{"compound": "TaB12", "space_group": "Fm-3m, cubic", "system": "(110)-oriented surface", "method": "ML-DFT (r2SCAN)", "specific surface energy [J m⁻²]": 2.5}
{"compound": "Ca4ZnSi3", "space_group": "Imm2", "system": "(010) surface", "method": "ML-DFT (r2SCAN)", "specific surface energy [J m⁻²]": 0.7}
{"compound": "Pt5Zn", "space_group": "Cmmm, orthorhombic", "system": "(150)-oriented surface", "method": "ML-DFT (r2SCAN)", "specific surface energy [J m⁻²]": 1.8}
{"compound": "LiSrSb", "space_group": "P63/mmc", "system": "(11-20) surface", "method": "ML-r2SCAN+rVV10", "specific surface energy [J m⁻²]": 0.8}
{"compound": "La8AuNb7O32", "space_group": "P1, triclinic", "system": "(10-3)-oriented surface", "method": "ML-DFT (r2SCAN)", "specific surface energy [J m⁻²]": 0.9}
{"compound": "Cs9K3In3Co3Bi3As", "space_group": "Ima2, orthorhombic", "system": "(110)-oriented surface", "method": "ML-r2SCAN+rVV10", "specific surface energy [J m⁻²]": 0.2}
{"compound": "CsNa2F3", "space_group": "Immm, orthorhombic", "system": "(011)-oriented surface", "method": "ML-r2SCAN+rVV10", "specific surface energy [J m⁻²]": 0.5}
{"compound": "Ti8C3N2", "space_group": "C2/m, monoclinic", "system": "(100)-oriented surface", "method": "ML-r2SCAN+rVV10", "specific surface energy [J m⁻²]": 2.4}
{"compound": "CuMg2InS4", "space_group": "I-42m", "system": "(110) surface", "method": "ML-DFT (r2SCAN)", "specific surface energy [J m⁻²]": 0.6}
{"compound": "Sr2Ir12Sn7", "space_group": "P-6", "system": "(10-10) surface", "method": "ML-DFT (r2SCAN)", "specific surface energy [J m⁻²]": 1.3}
{"compound": "Pm12Tl4C3S", "space_group": "Pm-3m, cubic", "system": "(221)-oriented surface", "method": "ML-r2SCAN+rVV10", "specific surface energy [J m⁻²]": 1.3}
{"compound": "Cu2MgSnTe4", "space_group": "P-42m, tetragonal", "system": "(100)-oriented surface", "method": "ML-r2SCAN+rVV10", "specific surface energy [J m⁻²]": 0.5}